1. SrCuSbTe3 (P21/m): ML-r2SCAN+rVV10 energy of formation -0.69 eV/atom
2. CuAs3P2S2 (P-4m2): ML-r2SCAN+rVV10 shear modulus 22.6 GPa
3. ScTiSbO6 (P-31c), (10-12) surface, from the bulk band edges: ML-r²SCAN ionization energy 7.78 eV
4. Rh$_{2}$Ti$_{5}$N$_{4}$(01$\bar{1}$3) (P$\bar{3}$m1, #164): ML-DFT-LDA work function 3.84 eV
5. amorphous Ga47Ag27Sn26 oxide: ML-r2SCAN+rVV10 (remark: a learned potential made the glass) density 6.26 g/cm³
6. BN(0001) [P6$_{3}$/mmc]/MgPSe$_{3}$(0001) [R$\bar{3}$] interface: ML-r2SCAN+rVV10 with HSE06 band edges valence offset (film less substrate) -0.03 eV
7. AgNi$_{3}$ (I4/mmm, #139): ML-r²SCAN plasma frequency 5.83 eV
8. Ir$_{2}$Cu$_{3}$Ge$_{2}$ (Ibam, #72): ML-r²SCAN estimated band gap 0.00 eV